At the ML-DFT-r2SCAN level, a (100)-oriented surface of Be2 N2 O1 Si1 in C2, No. 5 shows a valence band maximum below the vacuum level of 5.76 eV.

According to ML-r2SCAN+rVV10, the (10-10) surface of Dy3WO6Cl3 in P63/m (remark: 4f levels left out) has a valence band maximum below the vacuum level of 7.47 eV.

According to ML-DFT-r2SCAN, a (010)-oriented surface of S16 Sr1 Zn15 in Pmn2_1, No. 31 has a valence band maximum below the vacuum level of 5.96 eV.

According to ML-DFT-r2SCAN, a (0001)-oriented surface of In1 K1 Mg2 O4 in R-3m, No. 166 has a valence band maximum below the vacuum level of 1.46 eV.